According to ML-r2SCAN with HSE06 band edges, F on Se's site in YScO2Se (P21/m) (in the growth that favours it most) (remark: further charges may be stable) has a formation energy with Fermi level in mid gap of 0.85 eV.
According to ML-r2SCAN with HSE06 band edges, Zn vacancy in ZnInAsSe (Pmn21) (in the growth that favours it most) (remark: further charges may be stable) has a formation energy with Fermi level in mid gap of 1.51 eV.
According to ML-r2SCAN with HSE06 band edges, S_O in Sr3P7Br3O19 (Cm, #8) (at the chemical potential limit most favorable to the defect) (remark: further charges may be stable) has a formation energy with Fermi level in mid gap of 0.89 eV.
At the ML-r2SCAN with HSE06 band edges level, N_O in Ba2GeO4 (P21/c, #14) (at the chemical potential limit most favorable to the defect) (remark: further charges may be stable) shows a formation energy with Fermi level in mid gap of 1.96 eV.
According to ML-r2SCAN+rVV10 with HSE06 band edges, H_i in MoO(P2O7) (C2/m, #12) (at the chemical potential limit most favorable to the defect) (remark: further charges may be stable) has a formation energy with Fermi level in mid gap of -0.52 eV.
According to ML-r2SCAN with HSE06 band edges, Si_Ca in CaSiO3 (R-3, #148) (at the chemical potential limit most favorable to the defect) (remark: further charges may be stable) has a formation energy with Fermi level in mid gap of 1.71 eV.
According to an ML model of the study of a defect (r2SCAN, against HSE06's band edges), Al_Mg in ordered Mg0.75Zn0.25O (P4/mmm, #123) (remark: further charges may be stable) has a defect's formation energy in mid-gap, under the growth that favours it of 0.19 eV.
At the ML-r2SCAN+rVV10 with HSE06 band edges level, V_Ge in TlInSnGeTe2Se3 (P21/c, #14) (at the chemical potential limit most favorable to the defect) (remark: further charges may be stable) shows a formation energy with Fermi level in mid gap of 0.98 eV.
At the ML-r2SCAN+rVV10 with HSE06 band edges level, Mg_In in InSb (F-43m, #216) (at the chemical potential limit most favorable to the defect) (remark: further charges may be stable) shows a formation energy with Fermi level in mid gap of 0.40 eV.
At the ML-r2SCAN with HSE06 band edges level, V_F in LiZnInF6 (P42nm, #102) (at the chemical potential limit most favorable to the defect) (remark: further charges may be stable) shows a formation energy with Fermi level in mid gap of -0.07 eV.
According to ML-r2SCAN with HSE06 band edges, F on S's site in Cd4ZnS5 (R3m) (in the growth that favours it most) (remark: further charges may be stable) has a formation energy with Fermi level in mid gap of 0.44 eV.
According to ML-r2SCAN+rVV10 with HSE06 band edges, Br_Se in Sn2P2Se6 (P21/c, #14) (at the chemical potential limit most favorable to the defect) (remark: further charges may be stable) has a formation energy with Fermi level in mid gap of 0.94 eV.
According to ML-r2SCAN with HSE06 band edges, Zr_K in KPb2P5O15 (C2, #5) (at the chemical potential limit most favorable to the defect) (remark: further charges may be stable) has a formation energy with Fermi level in mid gap of 2.68 eV.
At the ML model of the study of a defect (r2SCAN, against HSE06's band edges) level, Cu_i in Bi7Ta3O18 (P1, #1) (remark: further charges may be stable) shows a defect's formation energy in mid-gap, under the growth that favours it of 1.17 eV.
According to ML-r2SCAN with HSE06 band edges, Pd on S's site in KCuPuS3 (Cmcm) (in the growth that favours it most) (remark: further charges may be stable) has a formation energy with Fermi level in mid gap of 1.65 eV.
According to ML-r2SCAN+rVV10 with HSE06 band edges, Ca_Ag in CaLaAgTe3 (P21/m, #11) (at the chemical potential limit most favorable to the defect) (remark: further charges may be stable) has a formation energy with Fermi level in mid gap of 1.88 eV.